Compound; Symmetry; System; Functional; Remark; Result
Sc₃₁GaSe₃₂S₁₆; C2/m; V_{Sc} defect; ML-DD-RSH-CAM; further charges may be stable; (0/−1) level relative to the valence band maximum 0.60 eV
P6/mmm ZrB2(0001) on P63/mmc BN(0001); -; -; ML-r²SCAN+rVV10 with HSE06 band edges; this method failed a lab check; n-type SBH 2.20 eV
CsKGeI₂O₈; Pm; -; ML-HSE06; -; estimated electronic band gap 4.35 eV
W(110)/Sr-terminated SrSnO₃(010) stack; -; -; ML-r²SCAN+rVV10 with HSE06 band edges; -; n-type SBH -0.17 eV
Ca₂Ga₂Bi₂P₂O₁₁; P-1; -; ML-r²SCAN+rVV10; -; formation energy from the elements -2.37 eV/atom
(NH₄)₂Mg₃(SO₄)₃(OH)₂·2H₂O; Cmc2₁; (100) surface; ML-r²SCAN+rVV10; -; γ_surf 0.47 J/m^2
LaAu₃Ga₂; P6/mmm; -; ML-r²SCAN; -; estimated electronic band gap 0.00 eV
tetragonal InGaSb₂(100) [zincblende (110)]/rhombohedral Ba₃W₂O₉(11-23) interface; -; -; ML-r²SCAN+rVV10 with HSE06 band edges; -; valence band discontinuity ΔE_v (positive if higher in InGaSb₂) 3.79 eV